Estimates for ideal, clean interfaces

| crystal | method | remark | work of separation [J/m²] |
|---|---|---|---|
| R-3m PdCoO2(0001) on I4/mcm Mo5Ge3(100) | ML-r²SCAN+rVV10 | - | 3.88 |
| orthorhombic PdGe(101)/monoclinic Nb2Se(001) junction | ML-r²SCAN+rVV10 | - | 1.42 |
| Pm-3n Mo3Si(100) on Im-3m Nb(110) | ML-r²SCAN+rVV10 | - | 4.53 |
| rhombohedral Bi4Se3(0001)/cubic AcH2(111) junction | ML-r²SCAN+rVV10 | - | 1.88 |
| orthorhombic InBr(110)/monoclinic V2O5(001) junction | ML-r²SCAN+rVV10 | - | 0.44 |
| orthorhombic SrCaSi(100)/hexagonal perovskite Ba5Ta4O15(0001) junction | ML-r²SCAN+rVV10 | - | 1.13 |
| TiSi2-type RuAl2(111)/C-type Pr2O3(110) junction | ML-r²SCAN+rVV10 | - | 1.74 |
| Cmcm NiB(010) on Fm-3m CdF2(110) | ML-r²SCAN+rVV10 | this method failed a lab check: work of separation | 0.9 |